Within ML-r2SCAN+rVV10, Cu₃Al₅Li₅Sr₄ in No. 164 is found to have a Drude plasma energy ħΩ_p of 3.42 eV.
Within ML-r2SCAN meta-GGA, RhPtPd₂Cu in No. 176 is found to have a Drude plasma energy ħΩ_p of 4.06 eV.
SnAu₆Cu₂ in No. 12 was studied in ML-r2SCAN meta-GGA, where its Drude plasma energy ħΩ_p equals 6.65 eV.
Ga₅Y₃ in No. 63 was studied in ML-r2SCAN meta-GGA, where its Drude plasma energy ħΩ_p equals 2.90 eV.
Within ML-r2SCAN meta-GGA, Zn₆La₅Sr in No. 65 is found to have a Drude plasma energy ħΩ_p of 3.22 eV.
Within ML-r2SCAN meta-GGA, Ni₂₄InZn₄Y₉La₂ in No. 186 is found to have a Drude plasma energy ħΩ_p of 1.75 eV.
CuIrNi₂ in No. 123 was studied in ML-r2SCAN meta-GGA, where its Drude plasma energy ħΩ_p equals 5.53 eV.
Within ML-r2SCAN meta-GGA, CrNi₃La₂As₄ in No. 115 is found to have a Drude plasma energy ħΩ_p of 2.73 eV.